Machine-learning estimates, not calculations

compound; symmetry; case; theory; remark; result
monoclinic ZrO2; -; nearest-neighbour pair of the Cu_i defect and a single W atom replacing Zr; ML-predicted HSE06; shallow levels aren't counted; transition level above valence band (+4/+3) 1.79 eV
θ-Al2O3; C2/m; nearest-neighbour configuration of the C interstitial and the O monovacancy; estimated HSE06; -; binding energy (Fermi level at the conduction band's bottom) 1.46 eV
hexagonal La2O3; -; Ge substituting for La next to a Na atom at an interstitial site; ML-predicted HSE06; shallow levels aren't counted; distance of the 0/-2 level below the conduction band 1.04 eV
polar orthorhombic HfO2; -; interstitial Fe atom, q = +1; surrogate r2SCAN; -; migration enthalpy 2.17 eV
SiGe; -; mobile interstitial Ta in the +4 charge state, ordered zinc-blende; surrogate HSE06; -; rate-limiting migration barrier 2.08 eV
β-Ga2O3; -; In on Ga's site next to Re on Ga's site; surrogate HSE06; shallow levels aren't counted; thermodynamic charge transition level (+2/+1) from the valence band 2.48 eV
BN; F-43m; K migration by the interstitial mechanism, zinc-blende, charge +1; surrogate r2SCAN; -; migration barrier 1.85 eV
4H-SiC; -; F occupying one C site as a nearest neighbour of the Ni interstitial; ML-predicted HSE06; -; binding energy associated with F_C(+1) + Ni_i(+1) → F_C–Ni_i(+2) 1.18 eV
α-quartz SiO2; -; Y occupying one Si site directly beside one Sn atom in place of a host Si atom; ML-estimated HSE06; shallow levels aren't counted; ε(-1/-2) above the valence band maximum 7.13 eV
wurtzite ZnO; P63mc; Nb at a site normally held by Zn immediately neighbouring S occupying one O site; ML-predicted HSE06; shallow levels aren't counted; transition level above valence band (+3/+2) 1.46 eV
germanium; -; interstitial F next to interstitial Ge; estimated HSE06; -; binding energy in the neutral charge state 1.18 eV
TiO2; -; vacancy-mediated P_O (V_O partner) in the +1 charge state, rutile; ML-estimated r2SCAN; -; hopping barrier for long-range diffusion 1.69 eV
alpha-GaN; -; beryllium substituting for gallium paired with potassium on the gallium site; ML-HSE06; -; fixed-charge binding energy for Be_Ga(-1) + K_Ga(0) → Be_Ga–K_Ga(-1) 1.04 eV
bixbyite In2O3; -; Be_In-Sc_In pair; surrogate HSE06; shallow levels aren't counted; energy of the +2/+1 transition below the conduction band bottom 2.14 eV
Hf0.5Zr0.5O2 in hafnia's polar orthorhombic form, with Hf and Zr in alternate (001) planes; -; nearest-neighbour pair of C at an interstitial site and the Cu interstitial; ML-estimated HSE06; -; binding energy (positive if they attract) (C_i(-2) + Cu_i(+1) → C_i–Cu_i(-1)) 1.13 eV
molybdenite (MoS2); P63/mmc; 1NN complex of the Nb-on-Mo substitution with Li at a site normally held by Mo; estimated HSE06; shallow levels aren't counted; ε(-1/-2) − E_V 0.67 eV
sinoite (Si2N2O); -; W on Si's site next to a vacancy of N; ML-estimated HSE06; -; binding energy, neutral complex from neutral partners 2.87 eV
zinc-blende InP; -; F substituting for P next to a H interstitial; estimated HSE06; -; binding energy (attraction positive) for F_P(+2) + H_i(+1) → F_P–H_i(+3) 0.13 eV
zinc-blende ZnS; -; K_Zn-Li_i complex; surrogate HSE06; -; binding energy in the neutral charge state 4.07 eV
ZnSe; F-43m; W_int^0, zinc-blende; ML-estimated HSE06; -; migration energy 1.1 eV
tetragonal rutile SnO2; -; K-on-Sn substitution paired with Ta substituting for Sn at nearest-neighbour distance; surrogate HSE06; shallow levels aren't counted; location of ε(+1/0) above the valence band edge 0.43 eV
Si-I; -; Cr_i defect paired with the Ni interstitial at nearest-neighbour distance; surrogate HSE06; -; binding energy (positive if they attract) (Fermi level at mid-gap) 0.22 eV
rutile GeO2; -; Cl on O's site next to Li on Ge's site; ML-estimated HSE06; -; energy lowering upon pairing, Cl_O(+1) + Li_Ge(+1) → Cl_O–Li_Ge(+2) 1.11 eV
zinc-blende BAs; -; N interstitial immediately neighbouring a single Sr atom replacing B; ML-estimated HSE06; -; binding energy when E_F lies at the conduction band's bottom -0.26 eV
ZrN; -; Ag_Zr + V_Zr complex, rock-salt; surrogate r2SCAN; -; migration barrier 3.4 eV
2H-WSe2; P63/mmc; Ge on W's site next to Ta on W's site; ML-estimated HSE06; shallow levels aren't counted; energy of the -2/-3 transition above the valence band top 1.21 eV
ZrSiO4; I41/amd; -1 state of Ga_int, zircon-type; ML-HSE06; -; activation energy for migration 0.56 eV
diamond (C); -; Pt substituting for C and the C monovacancy side by side; estimated HSE06; shallow levels aren't counted; -1/-2 level relative to the VBM 4.12 eV
CaF2; Fm-3m; 1NN complex of a single C atom replacing F with interstitial Na; estimated HSE06; shallow levels aren't counted; transition level for +6/+4 relative to the VBM 3.06 eV
β-Si3N4; P63/m; substitutional Mg on the Si site with C substituting for N as its nearest neighbour; ML-predicted HSE06; -; pair binding energy at total charge 0 1.28 eV
zinc-blende GaAs; F-43m; La_Ga-O_As complex; ML-estimated HSE06; shallow levels aren't counted; transition level above valence band (+1/-1) 0.89 eV
zinc-blende CdTe; F-43m; F_Te-Cl_i complex; surrogate HSE06; -; binding energy (positive if they attract) (between neutral defects) 1.97 eV